These calculated values have been blurred a little, so none is exact.

Turning to N on Ge's site next to P on Ge's site in diamond-cubic Ge (Fd-3m), the approximate DFT-HSE06 binding energy (positive if they attract) (between neutral defects) amounts to about 1.76 eV.
The approximate DFT-HSE06 number for the transition level below conduction band (+1/-1) of the vacancy–Ca complex (V_O–Ca_Ga) in beta-gallium sesquioxide (C2/m, #12) is about 1.82 eV.
We consider the Zr–Si complex (Zr_In–Si_In) in bixbyite diindium trioxide, for which the approximate DFT-HSE06 binding energy (positive if they attract) (between neutral defects) is -0.01 eV.
Approximate r²SCAN with HSE06 band edges | V2AlC on SiGe(110) (remark: this method failed its lab check) | electron barrier | about 0.9 eV
System: a Σ5(210) grain boundary in Cu (second structure) with C at interstitial site 2 and O substituted at the loose site; functional: approximate r²SCAN (VASP, on a learned potential's structure, cutoff ev: 450, mesh ang: 32); segregation energy per defect: about -0.61 eV.
For the vacancy–Sn complex (V_Si–Sn_Si) in alpha-quartz silicon(IV) oxide (remark: Sn_Si–v_Si(-1) can rearrange into a lower defect; Sn_Si–v_Si can rearrange into a lower defect), approximate PBE0 gives the binding energy (positive if they attract) (Sn_Si(0) + v_Si(-1) → Sn_Si–v_Si(-1)) as 2.74 eV.
Checked the approximate r²SCAN+rVV10 unrelaxed work of separation for single-layer Sb2Te3 contacted by As (01-12) and got about 0.03 J/m².
Q: What is the approximate DFT-r2SCAN upper bound on the migration barrier (within the (2 0 -1) plane) for S diffusing interstitially in θ-aluminum(III) oxide (C2/m, #12, neutral charge state)? A: about 2.27 eV.
[approximate DFT-HSE06] The transition level above valence band (0/-1) for the Sc–Nb complex (Sc_Hf–Nb_Hf) in m-hafnium(IV) oxide is about 3.69 eV.
We report the approximate DFT-r2SCAN migration barrier (in all three dimensions) for the Sc–vacancy pair moving on the B sublattice in zinc-blende boron nitride (F-43m, #216, 3- charge state) as 4.4 eV.
Turning to the Al0.5In0.5P/GaP0.3125As0.6875 heterojunction on a (001) GaAs substrate, the approximate HSE06 + spin-orbit coupling electron barrier from the first layer into the second amounts to about -0.18 eV.
Method: approximate PBE0; property: binding energy (positive if they attract) (Ga_Si(0) + Zr_Si(0) → Ga_Si–Zr_Si(0)); structure: the Zr–Ga complex (Zr_Si–Ga_Si) in α-quartz silicon(IV) oxide (P3_221, #154); value: about 0.58 eV.
For the F–Ba complex (F_O–Ba_Hf) in monoclinic hafnium(IV) oxide, approximate DFT-r2SCAN gives the lowest energy found relative to the nearest pair (charge -1, 4.28 Å apart) as 0.7 eV.
Turning to the B-for-Si substitution at plane 4, site 8 (4-fold coordinated by Si) in wide sample 7 of the a-Ti0.50Si0.50-on-Si contact, the approximate r²SCAN (VASP, relaxed) shift of the electron barrier amounts to about 0.30 eV.
Turning to a tetragonal TiGa3 (101)/tetragonal Sr4P2O (001) junction (remark: this method failed a lab check: work of separation), the approximate r²SCAN+rVV10 work of separation amounts to about 0.87 J/m².
This section concerns BiClTe on In2Se3-oct (remark: this method failed a lab check: barrier for holes), whose hole barrier from the lower sheet into the upper in approximate r²SCAN+rVV10 with HSE06 band edges is -1.2 eV.
